Crystal; Space group; Method; Formation energy [eV/atom]
NiScU; P-62m; ML-r²SCAN; -0.2
Pt3Sb5Sn; P-4m2; ML-PBEsol; -0.4